Surrogate-model predictions

1. hexagonal Ru$_{2}$B$_{3}$(10$\bar{1}$2)/cubic LuS(100): ML-r2SCAN+rVV10 ideal work of separation 2.6 J m⁻²
2. Fm-3m NiSi2(111) on I41/amd BaCu2O2(100): ML-r2SCAN+rVV10 (remark: this method failed a lab check: work of separation) ideal work of separation 1.2 J m⁻²
3. Fm-3m CrN(100) on Fm-3m GeTe(100): ML-r2SCAN+rVV10 ideal work of separation 0.8 J m⁻²
4. cubic ScSb(100)/AlB2-type ThNi$_{2}$(0001): ML-r2SCAN+rVV10 ideal work of separation 2.4 J m⁻²
5. AlB2-type YSi$_{2}$(11$\bar{2}$0)/half-Heusler VFeSb(100): ML-r2SCAN+rVV10 (remark: this method failed a lab check: work of separation) ideal work of separation 2 J m⁻²
6. rock-salt LiH(100)/cubic SrTiO$_{3}$(100): ML-r2SCAN+rVV10 ideal work of separation 1.5 J m⁻²
7. orthorhombic FeAl$_{3}$Si$_{2}$(001)/MoSi2-type TaNi$_{2}$(001): ML-r2SCAN+rVV10 ideal work of separation 4.5 J m⁻²
8. orthorhombic Ta$_{5}$B$_{6}$(010)/hexagonal Nd(0001): ML-r2SCAN+rVV10 ideal work of separation 3.7 J m⁻²
9. hexagonal NiSb(10$\bar{1}$1)/rhombohedral KPrO$_{2}$(0001): ML-r2SCAN+rVV10 (remark: this method failed a lab check: work of separation) ideal work of separation 0.6 J m⁻²
10. α-Pt$_{2}$Si(100)/TaN(10$\bar{1}$0) [P$\bar{6}$m2]: ML-r2SCAN+rVV10 ideal work of separation 1.5 J m⁻²
11. orthorhombic PtGe$_{2}$(101)/orthorhombic Y$_{4}$C$_{5}$(010): ML-r2SCAN+rVV10 ideal work of separation 2.5 J m⁻²
12. L12 VIr$_{3}$(100)/tetragonal MnGa(001): ML-r2SCAN+rVV10 ideal work of separation 6 J m⁻²
13. orthorhombic Ca$_{2}$Ge(001)/hexagonal Si$_{3}$N$_{4}$(10$\bar{1}$0): ML-r2SCAN+rVV10 ideal work of separation 2.8 J m⁻²
14. cubic NaCl(100)/hexagonal Al$_{5}$C$_{3}$N(0001): ML-r2SCAN+rVV10 ideal work of separation 0.3 J m⁻²
15. Pu2C3-type Y$_{2}$C$_{3}$(110)/cubic Pd$_{3}$Sn(110): ML-r2SCAN+rVV10 ideal work of separation 3.2 J m⁻²
16. fcc Ag(110)/tetragonal Co$_{2}$B(101): ML-r2SCAN+rVV10 ideal work of separation 2.5 J m⁻²